amorphous ZrO₂–Al₂O₃–HfO₂–La₂O₃ (62.5 mol% ZrO₂, 19.4 mol% Al₂O₃, 12.5 mol% HfO₂, 5.6 mol% La₂O₃) by ML-r²SCAN+rVV10 (remark: a learned potential made the glass) → mass density (ρ) 5.4 g/cm³
amorphous Si54Y22B14Al10 oxynitride with 25% N by ML-r²SCAN+rVV10 (remark: a learned potential made the glass) → mass density (ρ) 3.2 g/cm³